Within ML-r²SCAN+rVV10, a CaMg4S5(103) slab (space group I-4, no. 82) is found to have an ionization energy of 6.06 eV.

Within ML-r2SCAN meta-GGA, Zn4Rh2La (space group P42/mnm, no. 136) is found to have a plasma frequency of 4.55 eV.

Within ML-r2SCAN meta-GGA, AlZn3V12 (space group Pmmm, no. 47) is found to have a predicted E_g of 0.00 eV.

HfRhAl2 (space group P4/mmm) was studied in ML-r2SCAN meta-GGA, where its shear modulus μ equals 80 GPa.